Estimates, from a fitted model

# ML-estimated lattice parameter a [Å]; ML-estimated room-temperature thermal conductivity [W/(m K)]; ML-estimated atomic volume [Å³]
Nd2Al1.73Si0.05In (P4/mbm), 8.4, 7.3, 25.3
KNaMoH6O6 (P31c, no. 159), 8.1, 1.4, 10.56
HoCu0.02Ag1.98Sb (Fm-3m), 7.4, 19, 21.7
LiPrAl2 (P4/nmm), 5.51, 21, 21.3
Mn3CdH6O10 (R-3, no. 148), 7.7, 1.8, 8.98
YbH12 (Fm-3m, no. 225), 7.3, 3.0, 9.51
silicon mononitride (SiN) (P-43n, no. 218), 4.14, 90, 11.99
Mn2CrFeO6 (R3), 6.08, 5.0, 10.10
Ca6Nd2Si4O17 (P63/mmc, no. 194), 8.0, 2.2, 13.49
Tl6OI4 (P4/mnc, no. 128), 9.5, 0.32, 35.0
Eu5Si3 (P4/ncc, no. 130), 8.3, 1.5, 28.9
Mn3NbAgO6 (R-3c, no. 167), 6.5, 1.5, 12.12
Cs2K0.7Na0.3EuCl6 (Fm-3m), 11.6, 0.9, 33.6
PdCuF6 (R-3, no. 148), 5.17, 2.7, 11.91
Na6PtSe4 (P63mc, no. 186), 9.1, 1.1, 24.1
Cd1.98Li0.02Ge0.8Sn0.2 (Fm-3m, no. 225), 8.5, 12, 23.0
FeCuSn (P63mc, no. 186), 4.62, 17, 15.37
CsLaSe2 (R-3m, no. 166), 4.47, 1.5, 35.8
RbHg0.16Ge0.84Br3 (R3m, no. 160), 9.4, 0.37, 35.1
SmTa3Rh (I4mm, no. 107), 7.1, 13, 19.65
HoZnAgAs2 (P-3m1, no. 164), 4.21, 1.7, 20.8
Re0.75Co0.25 (P63/mmc, no. 194), 3.72, 33, 13.73
LiNb2CrSe6 (P-31c, no. 163), 6.4, 1.4, 20.4
Nb15Si2As5 (P42/n, no. 86), 8.2, 13, 16.79